# Predictions of a model fitted to DFT

| Crystal | Space group | Functional | Remark | Result |
|---|---|---|---|---|
| bilayer TiTeS | - | ML-r2SCAN+rVV10 | this method failed a lab check | work of separation 0.319 J/m² |
| amorphous Ga25Te75 (at.%) | - | ML-DFT-r2SCAN | a learned potential made the glass | static dielectric constant 24.2 |
| CsCa2CrIO7 | P-4m2 | ML-DFT-r2SCAN | - | hole mass 9.4 m_e |
| amorphous 34.4Bi2O3·29.5Al2O3·36.1SrO | - | ML-r2SCAN+rVV10 | a learned potential made the glass | Young's modulus 57 GPa |